## PtSb2S4 (P21/m), (001) surface, from the bulk band edges
ML-r2SCAN meta-GGA results
ionization energy: 5.31 eV